A fitted model's guesses for known or invented materials:

fergusonite-type NdO<sub>4</sub>Ta by ML-r²SCAN → electronic part of the polarisability (α<sub>el</sub>) 9.9 Å³ per formula unit
Ca2CrSbO6 [C2/m] by ML-HSE → electronic part of the polarisability (α<sub>el</sub>) 13.9 Å³ per formula unit
Fr2LaNb2O7F [P4/mmm] by ML-HSE → electronic part of the polarisability (α<sub>el</sub>) 26.4 Å³ per formula unit
MgP<sub>2</sub>S<sub>8</sub>Zn<sub>2</sub> [P1] by ML-r2SCAN and HSE06 → electronic part of the polarisability (α<sub>el</sub>) 36.2 Å³ per formula unit
Ca<sub>2</sub>IN [R-3m] by ML-r²SCAN → electronic part of the polarisability (α<sub>el</sub>) 12.0 Å³ per formula unit
S<sub>2</sub>SeSr<sub>3</sub> [Immm] by ML-r2SCAN and r2SCAN+rVV10 → electronic part of the polarisability (α<sub>el</sub>) 21.3 Å³ per formula unit
Dy<sub>12</sub>La<sub>4</sub>S<sub>21</sub>Se<sub>3</sub> [I4/mmm] by ML-HSE → electronic part of the polarisability (α<sub>el</sub>) 85 Å³ per formula unit
Lu<sub>3</sub>O<sub>7</sub>Ta [C222<sub>1</sub>] by ML-HSE → electronic part of the polarisability (α<sub>el</sub>) 16.7 Å³ per formula unit
BaHgO2 [P3121] by ML-HSE → electronic part of the polarisability (α<sub>el</sub>) 9.0 Å³ per formula unit
Cr<sub>2</sub>F<sub>12</sub>Zn [P-1] by ML-r2SCAN+U+rVV10 and HSE06 → electronic part of the polarisability (α<sub>el</sub>) 15.9 Å³ per formula unit
Ga2Te2S [P21/m] by ML-HSE → electronic part of the polarisability (α<sub>el</sub>) 23.9 Å³ per formula unit
LaO<sub>13</sub>S<sub>2</sub>SbSr<sub>3</sub> [P2<sub>1</sub>/c] by ML-r²SCAN → electronic part of the polarisability (α<sub>el</sub>) 27.2 Å³ per formula unit
Ca<sub>2</sub>MgO<sub>8</sub>V<sub>2</sub> [R-3] by ML-HSE → electronic part of the polarisability (α<sub>el</sub>) 17.2 Å³ per formula unit
Ba6PrRh(BO3)6 [R-3] by ML-r²SCAN → electronic part of the polarisability (α<sub>el</sub>) 47.8 Å³ per formula unit
Cl<sub>6</sub>Cs<sub>2</sub>LiSc [R-3m] by ML-r2SCAN and r2SCAN+rVV10 → electronic part of the polarisability (α<sub>el</sub>) 25.3 Å³ per formula unit
Ta3AlVBi9O22 [P2_1/c] by ML-r²SCAN → electronic part of the polarisability (α<sub>el</sub>) 63.8 Å³ per formula unit
AgAlNa<sub>2</sub>P<sub>2</sub> [Cmce] by ML-HSE → electronic part of the polarisability (α<sub>el</sub>) 18.9 Å³ per formula unit
Ag2Al2Te3S [P-62m] by ML-HSE → electronic part of the polarisability (α<sub>el</sub>) 36.0 Å³ per formula unit
Sr3TiMo2O9 [C2] by ML-HSE → electronic part of the polarisability (α<sub>el</sub>) 30.6 Å³ per formula unit
N<sub>15</sub>Nb<sub>5</sub>O<sub>5</sub>Ta<sub>2</sub>Zr<sub>5</sub> [Cm] by ML-r²SCAN → electronic part of the polarisability (α<sub>el</sub>) 50.0 Å³ per formula unit
CoFHO [C2] by ML-r2SCAN+U and HSE06 → electronic part of the polarisability (α<sub>el</sub>) 3.65 Å³ per formula unit
AgC<sub>6</sub>FeLaN<sub>6</sub> [P-31c] by ML-HSE → electronic part of the polarisability (α<sub>el</sub>) 26.1 Å³ per formula unit
MnTe<sub>7</sub>Y<sub>4</sub> [Cm] by ML-HSE → electronic part of the polarisability (α<sub>el</sub>) 66.1 Å³ per formula unit
BaCaO4 [C2] by ML-HSE → electronic part of the polarisability (α<sub>el</sub>) 8.6 Å³ per formula unit
TiH<sub>3</sub>C<sub>2</sub>O<sub>3</sub> [P-3m1] by ML-r2SCAN+U+rVV10 and HSE06 → electronic part of the polarisability (α<sub>el</sub>) 9.6 Å³ per formula unit
AgCaNdSe<sub>3</sub> [P2<sub>1</sub>/c] by ML-HSE → electronic part of the polarisability (α<sub>el</sub>) 23.0 Å³ per formula unit
SrSe3 [P-421m] by ML-r2SCAN and r2SCAN+rVV10 → electronic part of the polarisability (α<sub>el</sub>) 17.1 Å³ per formula unit
BiNaS<sub>2</sub> [R-3m] by ML-r²SCAN → electronic part of the polarisability (α<sub>el</sub>) 15.9 Å³ per formula unit
AlLaTe<sub>3</sub> [Ama2] by ML-r2SCAN and r2SCAN+rVV10 → electronic part of the polarisability (α<sub>el</sub>) 29.2 Å³ per formula unit
H<sub>3</sub>S<sub>3</sub>Sb [Pna2<sub>1</sub>] by ML-HSE → electronic part of the polarisability (α<sub>el</sub>) 18.9 Å³ per formula unit
Na2Li2TiO4 [P-1] by ML-HSE → electronic part of the polarisability (α<sub>el</sub>) 9.4 Å³ per formula unit
CdMg<sub>3</sub>Te<sub>4</sub> [P-43m] by ML-HSE → electronic part of the polarisability (α<sub>el</sub>) 39.1 Å³ per formula unit